Crystal & Case & Method & Remark & Result \\
\hline
film of Ta on AlN(0001) & - & ML-r2SCAN with HSE06 band edges & this method failed a lab check & Schottky barrier Φ_n 2.75 eV \\
Ca3Ti2O7(100) (Cmc2_1) contacted by Nb2Se(100) (C2/m) & - & ML-r2SCAN+rVV10 with HSE06 band edges & this method failed a lab check & Schottky barrier Φ_n 0.49 eV \\
film of HfIr3 on GaSb(110) & - & ML-r2SCAN with HSE06 band edges & this method failed a lab check & Schottky barrier Φ_n 0.36 eV \\
beta-thorium chloride & yttrium atom occupying a thorium lattice site (Y_Th), optimal growth conditions for forming the defect & ML-r2SCAN+rVV10 with HSE06 band edges & further charges may be stable & formation energy for E_F in the middle of the band gap 0.07 eV \\